Predictions of a model fitted to DFT for materials that may not exist

ZnMgS (Zn content 56.25%)/GaAsP (P content 43.75%), (001) orientation, at the in-plane lattice constant of GaAs | ML-HSE06+SOC (remark: this method failed a lab check) | conduction band offset E$_{c}$(GaAs$_{0.5625}$P$_{0.4375}$) − E$_{c}$(Zn$_{0.5625}$Mg$_{0.4375}$S) -0.07 eV
GaAsSb (Sb content 50%)/AlGaSb (Al content 75%), (001) orientation, at the in-plane lattice constant of In$_{0.25}$Al$_{0.75}$As | ML-HSE06+SOC (remark: this method failed a lab check) | conduction band offset E$_{c}$(Al$_{0.75}$Ga$_{0.25}$Sb) − E$_{c}$(GaAs$_{0.5}$Sb$_{0.5}$) 0.10 eV
InGaAs (In content 37.5%)/AlGaAs (Al content 75%), (001) orientation, at the in-plane lattice constant of In$_{0.3125}$Ga$_{0.6875}$As$_{0.9375}$P$_{0.0625}$ | ML-HSE06+SOC (remark: this method failed a lab check) | conduction band offset E$_{c}$(Al$_{0.75}$Ga$_{0.25}$As) − E$_{c}$(In$_{0.375}$Ga$_{0.625}$As) 0.64 eV
GeSn (Sn content 6.25%)/InGaAs (In content 62.5%), (001) orientation, at the in-plane lattice constant of Si$_{0.75}$Ge$_{0.25}$ | ML-HSE06+SOC (remark: this method failed a lab check) | conduction band offset E$_{c}$(In$_{0.625}$Ga$_{0.375}$As) − E$_{c}$(Ge$_{0.9375}$Sn$_{0.0625}$) -0.40 eV